crystal; functional; remark; work of separation [J m⁻²]
P42/mnm ruthenium dioxide (100)/Cc copper germanium sulfide (010) interface; ML-r2SCAN+rVV10; this method failed a lab check; 1.16
Pm-3m ruthenium aluminide (110)/Fm-3m yttrium dodecaboride (110) interface; ML-r2SCAN+rVV10; this method failed a lab check; 4.62
Pm-3n Nb3Pt (110)/Pm-3m ZrRh3 (110) interface; ML-r2SCAN+rVV10; this method failed a lab check; 5.89
Fm-3m lead sulfide (110)/P4mm PbTiSe3 (100) interface; ML-r2SCAN+rVV10; this method failed a lab check; 0.61
Pnma palladium monosilicide (011)/P63/mmc silver cobalt oxide (10-10) interface; ML-r2SCAN+rVV10; this method failed a lab check; 2.10
P4/mmm NbIr (101)/P4/mbm rubidium tetrafluoroaluminate (001) interface; ML-r2SCAN+rVV10; this method failed a lab check; 0.20
C2/c strontium germanate (10-1)/Pm-3m MgAu (111) interface; ML-r2SCAN+rVV10; this method failed a lab check; 1.10
Fdd2 Sr3P4 (110)/F-43m gallium arsenide (110) interface, fit 2; ML-r2SCAN+rVV10; this method failed a lab check; 0.81
Pnma NiSi(001) on P-4m2 InGaSb2(112) [zincblende (110)], fit 2; ML-r2SCAN+rVV10; this method failed a lab check; 1.45
Fm-3m SrF2(110) on Cmcm SnSi2(001); ML-r2SCAN+rVV10; this method failed a lab check; 0.48
I4/mcm dizirconium silicide (001)/Pmmn Cu3Sn (001) interface; ML-r2SCAN+rVV10; this method failed a lab check; 3.23
P63/mcm pentatitanium trisilicide (0001)/Fm-3m rhodium (111) interface; ML-r2SCAN+rVV10; this method failed a lab check; 5.41
Fm-3m Ir(100) on Fdd2 TiP2S6(100); ML-r2SCAN+rVV10; this method failed a lab check; 2.54
Cmcm vanadium monoboride (010)/Pn-3m cuprous oxide (110) interface; ML-r2SCAN+rVV10; this method failed a lab check; 4.10
P63/mmc manganese antimonide (10-10)/Pbam lead zirconate (001) interface; ML-r2SCAN+rVV10; this method failed a lab check; 0.60
R-3m RbSmO2(0001) on Fm-3m ScS(100); ML-r2SCAN+rVV10; this method failed a lab check; 0.18